Pb2HgI6 [P-31m]; ML-r²SCAN shifted to the HSE06 gap + spin-orbit coupling; energy at which direct absorption first reaches 10 per micrometre 2.51 eV
BiCs3Te3 [C2/m, #12]; ML-r²SCAN+rVV10 shifted to the HSE06 gap; energy at which direct absorption first reaches 10 per micrometre 2.39 eV
Zn2SrS3 [Immm, #71]; ML-r²SCAN shifted to the HSE06 gap + spin-orbit coupling; energy at which direct absorption first reaches 10 per micrometre 3.94 eV
H5S2N5O2 [P-1, #2]; ML-r²SCAN+rVV10 shifted to the HSE06 gap; energy at which direct absorption first reaches 10 per micrometre 6.91 eV
B10H8O2HgN2S2 [C2/c, #15]; ML-r²SCAN+rVV10 shifted to the HSE06 gap; energy at which direct absorption first reaches 10 per micrometre 3.91 eV
H19C12Cl3O2 [I2_13, #199]; ML-r²SCAN+rVV10 shifted to the HSE06 gap; energy at which direct absorption first reaches 10 per micrometre 6.75 eV
Ca2MgF6 [P42/mnm]; ML-r²SCAN shifted to the HSE06 gap; energy at which direct absorption first reaches 10 per micrometre 10.07 eV
Ru16HgCd7Ca7BaO48 [R3, #146]; ML-r²SCAN shifted to the HSE06 gap; energy at which direct absorption first reaches 10 per micrometre 1.71 eV
Tl3In(VO4)2 [Aem2]; ML-r²SCAN shifted to the HSE06 gap; energy at which direct absorption first reaches 10 per micrometre 4.24 eV
Li8SiSb4 [Fd-3m, #227]; ML-r²SCAN+rVV10 shifted to the HSE06 gap; energy at which direct absorption first reaches 10 per micrometre 2.17 eV
AlLaCO [R-3m, #166]; ML-r²SCAN shifted to the HSE06 gap; energy at which direct absorption first reaches 10 per micrometre 2.11 eV
TeSc2O6 [C2/m, #12]; ML-r²SCAN+rVV10 shifted to the HSE06 gap; energy at which direct absorption first reaches 10 per micrometre 5.55 eV
ScPS4 [P-1, #2]; ML-r²SCAN+rVV10 shifted to the HSE06 gap; energy at which direct absorption first reaches 10 per micrometre 3.52 eV
Ni2AsO5H [Pnnm, #58]; ML-r²SCAN+U shifted to the HSE06 gap; energy at which direct absorption first reaches 10 per micrometre 5.50 eV
ZrMgSeO4 [P4_1, #76]; ML-r²SCAN+U shifted to the HSE06 gap; energy at which direct absorption first reaches 10 per micrometre 4.80 eV
CH6BeBr3P [Pc, #7]; ML-r²SCAN+rVV10 shifted to the HSE06 gap; energy at which direct absorption first reaches 10 per micrometre 6.43 eV